Estimates, from a fitted model

Columns: ML-estimated volume per atom [Å³]; ML-estimated heat conductivity [W m⁻¹ K⁻¹]; ML-estimated θ_D [kelvins]
Rb3TaCl8O24 is 16.1 1.21 206
Li3H27Si6B4N4 is 10.4 1.66 357
KFeBr4 is 33 1.16 128
Tb0.6Pr0.4P is 24 3.32 341
LiGe6O6 (P6/mmm, hexagonal) is 15.7 2.54 318
Cs4ZnNi2I6Br4 is 38 0.462 110
H8PtHg4S2I2 is 18.5 0.76 120
NaH5C6SI2O4 is 15.0 1.41 202
Sr2NaOsO6 is 13.2 1.91 349
Tl2Ge3RuO9 is 15.4 1.94 291
WH10C2N2Cl2O3 is 10.6 1.69 277
YbCoGe is 17.2 7.3 267
TbInTe2 is 32 0.83 171
GdP4HO12 is 12.5 2.62 420
TmLiSO5 is 11.5 2.16 428
Ba2LaNbCu2O8 is 13.6 2.33 402
CaEuIn is 34 1.62 191
Mg5Cu3O8 is 9.6 5.9 601
Cl8Zr2S2I3BrN4 is 28 1.07 150
Fe3Lu6Mn3S20Si is 20 1.54 282
InNi2FeO5 is 10.7 7.9 472
K2MoW3O12 is 14.3 2.32 314
CsBi4Ta6 (C2/m, monoclinic) is 25 3.58 154
BaY2Nb2O9 is 13.7 1.21 454